Approximate values from a learned model (not calculations)

[ML-r2SCAN with HSE06's shift] amorphous Hf89Al11 oxynitride with 27% N (remark: a learned potential made the glass; this method failed a lab check): estimated Tauc gap = 3.79 eV
[ML-r2SCAN with HSE06's shift] a-Ti₀.₆₇Al₀.₃₃O₀.₈₈N₀.₆₄ (remark: a learned potential made the glass; this method failed a lab check): estimated Tauc gap = 3.17 eV
[ML-r2SCAN with HSE06's shift] amorphous As49Te41Se10 (remark: a learned potential made the glass; this method failed a lab check): estimated Tauc gap = 0.77 eV
[ML-r2SCAN with HSE06's shift] a-TiO₂-HfO₂-Al₂O₃ (molar ratio 69.2:22.7:8.1) (remark: a learned potential made the glass; this method failed a lab check): estimated Tauc gap = 4.13 eV
[ML-r2SCAN with HSE06's shift] a-GeO₂-SrO-Al₂O₃ (molar ratio 74.6:17.3:8.1) (remark: a learned potential made the glass; this method failed a lab check): estimated Tauc gap = 4.55 eV
[ML-r2SCAN with HSE06's shift] a-Hf₀.₈₈Zr₀.₁₂O₁.₄₁N₀.₄ (remark: a learned potential made the glass; this method failed a lab check): estimated Tauc gap = 3.80 eV
[ML-r2SCAN with HSE06's shift] a-Ta₂O₅-TiO₂-BaO-GeO₂ (molar ratio 32.5:30.5:23.8:13.2) (remark: a learned potential made the glass; this method failed a lab check): estimated Tauc gap = 4.46 eV
[ML-r2SCAN with HSE06's shift] a-HfO₂-La₂O₃-ZrO₂-Ta₂O₅ (molar ratio 67.8:9.8:17.2:5.2) (remark: a learned potential made the glass; this method failed a lab check): estimated Tauc gap = 5.18 eV
[ML-r2SCAN with HSE06's shift] amorphous Si63Bi37 oxide (remark: a learned potential made the glass; this method failed a lab check): estimated Tauc gap = 4.36 eV
[ML-r2SCAN with HSE06's shift] Al0.57Si0.35B0.08O1.303N0.248 glass (remark: a learned potential made the glass; this method failed a lab check): estimated Tauc gap = 5.67 eV
[ML-r2SCAN with HSE06's shift] a-Sc₄₂Te₃₀S₂₈ (remark: a learned potential made the glass; this method failed a lab check): estimated Tauc gap = 1.86 eV
[ML-r2SCAN with HSE06's shift] amorphous Ti87Pb13 oxide (remark: a learned potential made the glass; this method failed a lab check): estimated Tauc gap = 3.79 eV